Surrogate-model predictions

We ran ML-predicted r2SCAN on the Fe interstitial [+3] in ZrO2 (space group P42/nmc) (tetragonal) and found that its migration barrier is 2.22 eV.

When N on O's site next to N on O's site in HfO2 (space group Pca21) is calculated with ML-estimated HSE06, the binding energy for N_O(+2) + N_O(+2) → N_O–N_O(+4) is 2.84 eV.

When a complex of an As_Si substitution and interstitial K in Si-I is calculated with ML-predicted HSE06, the binding energy associated with As_Si(+1) + K_i(+1) + 2 e⁻ → As_Si–K_i(0) is 0.07 eV.

We ran estimated HSE06 on interstitial chromium beside substitutional calcium on the silicon sublattice in 4H-SiC and found that its binding energy of the complex formed via Ca_Si(-1) + Cr_i(+2) → Ca_Si–Cr_i(+1) is 2.18 eV.

We ran ML-estimated HSE06 on the P_O-V_O complex in rutile SnO2 (space group P42/mnm) and found that its binding energy of the pair in charge state +5 is -0.95 eV.

We ran ML-estimated HSE06 on carbon on the aluminum site next to antimony replacing an aluminum atom in alpha-Al2O3 (space group R-3c) (remark: shallow levels aren't counted) and found that its transition level above valence band (-3/-5) is 7.25 eV.

When Zr on Ti's site next to a vacancy of O in anatase TiO2 is calculated with estimated HSE06, the Fermi-level-dependent binding energy at the conduction band's bottom is -0.21 eV.

We ran ML-HSE06 on the nearest-neighbour configuration of an extra Fe atom between lattice sites and substitutional Zn on the Sr site in tetragonal SrTiO3 (remark: shallow levels aren't counted) and found that its position of the 0/-1 level above the VBM is 3.29 eV.